{"compound": "Al6COP4", "space_group": "C2", "method": "ML-r2SCAN", "formation energy [eV per atom]": -0.86}
{"compound": "AlP–In0.0625Al0.3125Ga0.625As heterointerface (substrate: GaAs(001))", "method": "ML-HSE06 + SOC", "remark": "this method failed a lab check", "valence-band edge of the first layer above that of the second layer [eV]": -0.78}